ML estimates for real and hypothetical materials (not first-principles results):

Compound	Symmetry	Theory	Resistivity times mean free path [×10⁻¹⁶ Ω m²]
Nd5Zr3Ir3Au17	P-31m	ML-DFT (r2SCAN)	27.9
orthorhombic Ti5VRh6	Immm	ML-DFT (r2SCAN)	21.0
rhombohedral Zr2Ti2Mn4Zn3Ag3	R3	ML-DFT (r2SCAN)	24.0
tetragonal Ca2MgAu	P4bm	ML-DFT (r2SCAN)	14.6
RaAg2TlSe4	I222	ML-r2SCAN+rVV10	44.2
tetragonal Y3In	P4/mmm	ML-DFT (r2SCAN)	24.2
monoclinic AgIn5Ga	C2/c	ML-DFT (r2SCAN)	12.7
orthorhombic BaAg10As2	Fmmm	ML-DFT (r2SCAN)	24.1
tetragonal PaCoC	P4_2/mmc	ML-DFT (r2SCAN)	38.2
orthorhombic SbIrPtB	Amm2	ML-DFT (r2SCAN)	18.8
orthorhombic TaY3Ni2	Fmm2	ML-DFT (r2SCAN)	22.9
Dy6Zr4TlTe9Se4	P-4m2	ML-r2SCAN+rVV10	41.5